Surrogate-model predictions for real and hypothetical materials (not first-principles results):

CaAg9Al4 (space group I4/mcm, #140) / ML-r2SCAN meta-GGA / resistivity times mean free path along worst axis 19.3 ×10⁻¹⁶ Ω m²
CeAuGe3 (space group I4mm, #107) / ML-r2SCAN meta-GGA / resistivity times mean free path along worst axis 45.9 ×10⁻¹⁶ Ω m²
Nb4InN2Hg (space group P-6m2) / ML-r2SCAN meta-GGA / resistivity times mean free path along worst axis 41.3 ×10⁻¹⁶ Ω m²
Zn21In3Cu8Ag8Sn16 (space group R-3m, #166) / ML-r2SCAN meta-GGA / resistivity times mean free path along worst axis 27.4 ×10⁻¹⁶ Ω m²
Fe2Ag2In3 (space group Cmcm, #63) / ML-r2SCAN meta-GGA / resistivity times mean free path along worst axis 30.5 ×10⁻¹⁶ Ω m²
CaMgPd (space group Pnma, #62) / ML-r2SCAN meta-GGA / resistivity times mean free path along worst axis 19.4 ×10⁻¹⁶ Ω m²
CaTcZn6 (space group P4/mmm) / ML-r2SCAN meta-GGA / resistivity times mean free path along worst axis 26.9 ×10⁻¹⁶ Ω m²
YV2AgN (space group P4/mmm) / ML-r2SCAN meta-GGA / resistivity times mean free path along worst axis 34.9 ×10⁻¹⁶ Ω m²
Hf2Mg6Ta3Ti9N20 (space group R3m, #160) / ML-r2SCAN meta-GGA / resistivity times mean free path along worst axis 28.9 ×10⁻¹⁶ Ω m²
Y2Al3N4 (space group P6_3/mmc, #194) / ML-r2SCAN meta-GGA / resistivity times mean free path along worst axis 183 ×10⁻¹⁶ Ω m²
CrNiAs2 (space group P4/mmm) / ML-r2SCAN meta-GGA / resistivity times mean free path along worst axis 17.8 ×10⁻¹⁶ Ω m²
Pd2CuFe9 (space group P-1, #2) / ML-r2SCAN meta-GGA / resistivity times mean free path along worst axis 12.2 ×10⁻¹⁶ Ω m²